Properties predicted by machine learning for possibly hypothetical materials (not calculations)

- Be4Co7BiO16 (space group Pnma, no. 62): ML-hybrid DFT (HSE06) predicted E_g 3.27 eV
- NaLaCuTe4 (space group P4/nmm, no. 129): ML-hybrid DFT (HSE06) predicted E_g 0.00 eV